Surrogate-model predictions

Within estimated HSE06, an interstitial Co atom complexed with an interstitial Fe atom (Co_i–Fe_i) in diamond cubic silicon is found to have a complex binding energy for neutral pair from neutral constituents (positive = bound) of 0.34 eV. Within ML-estimated HSE06, S incorporated on the O sublattice complexed with Y incorporated on the Hf sublattice (S_O–Y_Hf) in monoclinic hafnia is found to have a complex binding energy for S_O^{+4} + Y_Hf^{-1} ⇌ (S_O-Y_Hf)^{+3} (positive = bound) of 1.22 eV. Within ML-estimated HSE06, S incorporated on the O sublattice complexed with Zr incorporated on the Al sublattice (S_O–Zr_Al) in alpha-aluminum oxide [R-3c] is found to have a complex binding energy for neutral pair from neutral constituents (positive = bound) of 0.31 eV. Within surrogate HSE06, Li incorporated on the Ga sublattice complexed with Y incorporated on the Ga sublattice (Li_Ga–Y_Ga) in β-gallium(III) oxide is found to have a complex binding energy for Li_Ga^{+1} + Y_Ga^{0} ⇌ (Li_Ga-Y_Ga)^{+1} (positive = bound) of 0.52 eV. Ba on In's site next to Ti on In's site in bixbyite In2O3 [Ia-3] was studied in surrogate HSE06, where its complex binding energy for neutral pair from neutral constituents (positive = bound) equals 2.52 eV. Within ML-predicted HSE06, Ti incorporated on the Si sublattice complexed with Ti incorporated on the Si sublattice (Ti_Si–Ti_Si) in 4H-silicon carbide [P63mc] is found to have a complex binding energy for neutral pair from neutral constituents (positive = bound) of 0.11 eV. Within ML-estimated HSE06, Se incorporated on the P sublattice complexed with Sr incorporated on the In sublattice (Se_P–Sr_In) in ZB indium phosphide is found to have a complex binding energy for neutral pair from neutral constituents (positive = bound) of 1.89 eV. Si on B's site next to interstitial Mn in BN [F-43m] was studied in surrogate HSE06, where its complex binding energy for Si_B^{0} + Mn_i^{-1} ⇌ (Si_B-Mn_i)^{-1} (positive = bound) equals 1.82 eV.